Estimates, from a fitted model

ML-estimated transverse sound velocity [km/s]
lutetium nickel cobalt antimonide LuNi0.8Co0.2Sb: 2.56
chromium oxide Cr2O: 3.70
Al2(CoGe)3: 3.34
Ca3Bi2: 1.97
potassium zirconium arsenide K5ZrAs3: 1.87
Cr2Tl2Al3Dy3Te13: 1.70
Te2PdO7: 2.86
lutetium nickel cobalt antimonide LuNi0.95Co0.05Sb: 2.58
Te4Zn2GaAg: 1.87
aluminum carbide Al4C: 5.00
ScSI: 2.10
Cs2RbTlCl6: 1.31
Rb3Te2O3F5: 1.61
Ti2GaC0.7N0.3: 4.54
Sr0.42Pd4Sb7.9Sn4.1: 2.02
Ir0.42Ni4Te10.41Sn1.59: 1.85
Zr3PbSe7: 1.96
YbSb3S6: 1.95
RuBr4: 1.25
SrFe2As1.61P0.39: 2.60
rubidium silver oxide RbAg3O2: 1.27
F5Si3: 2.17
Ti3GaCN: 4.89
NaEuBe4As4: 2.81
B2.47Mo5P0.53: 3.96
Ge0.1Al0.9: 3.10
Cu2.9Ag0.1SbSe4: 1.98
Ca3.54Y0.46Bi3: 2.00
Nd4SnS2: 2.32
Cd2SiSnP4: 2.79
cesium silver selenide Cs2Ag4Se3: 1.33
SrH4SO6: 2.33